Throughout this document, values are a machine-learned model's estimates of what the named functional would produce, not calculations or measurements. Some random noise has been added.

In this work, the relaxed work of separation (cost per unit area of detaching the film, with the impurity on the more favourable face) for Cu(111)/MnP-structured NiGe(210) with 0.16 ML of hydrogen between film and substrate (remark: this method has passed no lab check, and failed one on pairs that react) at the surrogate r2SCAN+rVV10 level is 2.34 J m⁻².
We report the surrogate HSE06 pairing energy (neutral pair from neutral constituents, isolated defects minus complex) for a pair made of a substitutional Be impurity and a substitutional Sr impurity in cubic diamond (C) as 4.9 eV.
For the vacancy-dopant cluster SnN3V in diamond-cubic Ge (Fd-3m), the vacancy-dopant cluster binding energy (amount by which the neutral cluster lies below all its isolated neutral parts) at the surrogate HSE06 level of theory is 5.5 eV.
Density functional theory with surrogate r2SCAN puts the interfacial segregation energy (energy at the preferred interface site, taking the semiconductor interior as zero) for beryllium substituting for Si at the interface that SiGe(110) forms with Pt3Si (cementite type) (remark: an idealized interface) at -1.0 eV.
For a vacancy whose nearest neighbours include three Ge in diamond cubic Si (#227) after capturing the titanium interstitial, surrogate HSE06 gives the trap binding energy (last interstitial only, all species neutral, positive if trapped) as 3.0 eV.
The value we adopt for the surrogate r2SCAN segregation energy (energy change on moving the dopant from inside the semiconductor to its most stable interface site) of the ReSi/Si(111) heterointerface hosting the Sn_Si substitutional defect (remark: an idealized interface) is -0.23 eV.
This section concerns the hydrogen interstitial at the PdGe/Si(111) interface (remark: an idealized interface), whose dopant segregation energy (positive if the dopant prefers the semiconductor interior to every interface site) in surrogate r2SCAN is about -0.5 eV.
Estimated relaxed separation energy per unit area for Ru(0001) on rutile-structured SnO2(110) with sulfur impurities at 6.2e14 cm⁻² between them (remark: not checked against measurements) (surrogate r2SCAN): about 0.13 J m⁻².
The value we adopt for the surrogate HSE06 binding energy (positive if they attract) (between neutral defects) of the (V_As–Ag_i) defect complex in CuAu-I ordered InGaAs2 (ordered arrangement of the alloy atoms) is about 2.2 eV.
The binding energy (positive if they attract) (between neutral defects) for a vacancy of O next to Sb on Cu's site in Cu2O (Pn-3m), according to surrogate HSE06, is 1.38 eV.
Our surrogate r2SCAN estimate of the segregation energy per dopant atom for the Zn_i defect placed at the La5Si3-on-Si(001) interface (remark: an idealized interface) is -1.98 eV.
According to surrogate r2SCAN, the relaxed adhesion energy (work per area to split the interface, minimized over which surface keeps the impurity) for Pt(111) deposited over fluorine impurities at 1.2e15 cm⁻² on fluorite-structured CeO2(111) (remark: not checked against measurements) equals about 1.1 J m⁻².
The surrogate HSE06 data give the pair binding energy (neutral pair from neutral constituents, energy cost of separating the pair) for the (Ta_Zn + Ge_Zn) complex in wurtzite zinc oxide as 0.5 eV.
For the binding energy (positive if they attract) (between neutral defects) of Cd on Si's site next to N on Si's site in diamond cubic Si (Fd-3m), surrogate HSE06 yields 2.28 eV.
For Te_C-Mnᵢ in cubic diamond (carbon), surrogate HSE06 gives the binding energy (positive if they attract) (between neutral defects) as about 1.2 eV.
